Values estimated by a neural network for known or invented materials (not simulated directly)

formula & symmetry & functional & max. plasma freq. [eV] \\
\hline
Sc₂V₄Ga₃O₃ & C2/c & ML-r2SCAN & 1.61 \\
Ta₂Pd₆Pt & C2/m & ML-r2SCAN & 3.68 \\
CaTi₅AuN₃ & P4₂/mmc & ML-r2SCAN & 3.31 \\
LaMg₂Zn & Cmcm & ML-r2SCAN & 3.72 \\
Al3Ru16Rh12Au & C2 & ML-r2SCAN & 4.16 \\
Co₂Ni₂Al & Immm & ML-r2SCAN & 6.20 \\
Mg14IrSb & P-6m2 & ML-r2SCAN & 4.41 \\
SeAlGe & I4/mmm & ML-r2SCAN & 4.66 \\
Co₆Zn₅Sb & Cmmm & ML-r2SCAN & 3.81 \\
Ti₄Al₁₁ & P-1 & ML-r2SCAN & 3.03 \\
Sr₂Mg₄Sn₃Ge & P-4m2 & ML-r2SCAN & 5.46 \\
Ba₂Y₃Al₉ & R-3m & ML-r2SCAN & 3.12 \\
Co₂Si & P6₃/mmc & ML-r2SCAN & 3.42 \\
Hf₁₂Mg₄Mn₂₁V₃ & P2₁/m & ML-r2SCAN & 2.33 \\
Cr₃CoAs₂ & P-4m2 & ML-r2SCAN & 2.75 \\
La₄CBiGa & Cmcm & ML-r²SCAN+rVV10 & 1.82 \\
Ba₄CaSn₃ & I4/mcm & ML-r2SCAN & 0.43 \\
SrPd₂GeAs & I4mm & ML-r2SCAN & 5.24 \\
Ta₆MnAu₂ & P-62m & ML-r2SCAN & 4.28 \\
Y₅Al₂Sb₂ & Cmce & ML-r²SCAN+rVV10 & 1.43 \\
La14ScMg & P4/mmm & ML-r2SCAN & 2.64 \\
CaY₂Ta₃ & P4/mmm & ML-r2SCAN & 3.56 \\
Ca₄CoZn & C2/c & ML-r2SCAN & 2.56 \\
Cu₃Au₂Si & Cm & ML-r2SCAN & 6.88 \\